Predictions of a model fitted to DFT for materials that may not exist

amorphous Y$_{0.57}$Si$_{0.29}$B$_{0.14}$O$_{x}$N$_{y}$ (N/(N+O) = 0.16); ML-r2SCAN with HSE06's shift (remark: a learned potential made the glass; this method failed a lab check); estimated E$_{g}$ (Tauc): 4.8 eV
amorphous Te$_{0.58}$K$_{0.25}$Na$_{0.17}$O$_{1.37}$; ML-r2SCAN with HSE06's shift (remark: a learned potential made the glass; this method failed a lab check); estimated E$_{g}$ (Tauc): 3.6 eV
amorphous P$_{9}$Se$_{83}$Te$_{8}$; ML-r2SCAN with HSE06's shift (remark: a learned potential made the glass; this method failed a lab check); estimated E$_{g}$ (Tauc): 1.3 eV
amorphous Sb14Te61As25; ML-r2SCAN with HSE06's shift (remark: a learned potential made the glass; this method failed a lab check); estimated E$_{g}$ (Tauc): 0.6 eV
amorphous Si$_{0.82}$Ba$_{0.07}$B$_{0.06}$Al$_{0.05}$O$_{x}$N$_{y}$ (N/(N+O) = 0.22); ML-r2SCAN with HSE06's shift (remark: a learned potential made the glass; this method failed a lab check); estimated E$_{g}$ (Tauc): 5.6 eV
amorphous Si$_{0.75}$Zr$_{0.25}$O$_{x}$N$_{y}$ (N/(N+O) = 0.18); ML-r2SCAN with HSE06's shift (remark: a learned potential made the glass; this method failed a lab check); estimated E$_{g}$ (Tauc): 4.5 eV
amorphous Pb$_{0.62}$In$_{0.29}$Al$_{0.09}$O$_{1.19}$; ML-r2SCAN with HSE06's shift (remark: a learned potential made the glass; this method failed a lab check); estimated E$_{g}$ (Tauc): 2.6 eV
amorphous As$_{47}$Ge$_{21}$Te$_{32}$; ML-r2SCAN with HSE06's shift (remark: a learned potential made the glass; this method failed a lab check); estimated E$_{g}$ (Tauc): 0.6 eV